Machine-learning estimates, not calculations

1. ferroelectric orthorhombic HfO2, nearest-neighbor pair of Re on the Hf site and a C_O substitution: estimated HSE06 binding energy (positive if they attract) (C_O(+4) + Re_Hf(+1) → C_O–Re_Hf(+5)) 0.43 eV
2. zinc-blende GaAs, 1NN complex of Te at a site normally held by As with the Ca_Ga substitutional defect: surrogate HSE06 fixed-charge binding energy for Ca_Ga(-1) + Te_As(+1) → Ca_Ga–Te_As(0) 0.43 eV